Neural-network predictions

At the ML-HSE06+SOC level, In0.75Al0.25P0.9375Sb0.0625/Cd0.375Mg0.625S on InP(001) (remark: this method failed a lab check) shows an Ev(In0.75Al0.25P0.9375Sb0.0625) - Ev(Cd0.375Mg0.625S) of 1.50 eV.